Estimated by a model fitted to DFT

ZnTe (space group F-43m), Sb migration by the interstitial mechanism, zinc-blende, charge +2
functional: surrogate r2SCAN
migration barrier: 0.82 eV

θ-Al2O3, As_int carrying total charge +5
functional: surrogate HSE06
migration enthalpy: 2.1 eV

SnO2 (space group P42/mnm), hydrogen migration by the interstitial mechanism, rutile, charge -1
functional: ML-predicted r2SCAN
rate-limiting migration barrier: 0.58 eV

wurtzite BeO, La(i)(+3)
functional: ML-predicted r2SCAN
hopping barrier for long-range diffusion: 2.54 eV

fluorite CaF2, Re_Ca-V_Ca pair carrying total charge +3
functional: surrogate HSE06
diffusion barrier: 2.89 eV

ZrO2 (space group P21/c), Cr migration by the interstitial mechanism, monoclinic, charge +6
functional: ML-predicted HSE06
migration barrier: 2.12 eV

YOF, diffusing Be interstitials carrying total charge +2, rhombohedral
functional: ML-estimated r2SCAN
migration energy: 1.11 eV

Si, diffusing Re interstitials in charge state +2, diamond-cubic
functional: ML-estimated HSE06
energy barrier for diffusion (excluding formation): 1.64 eV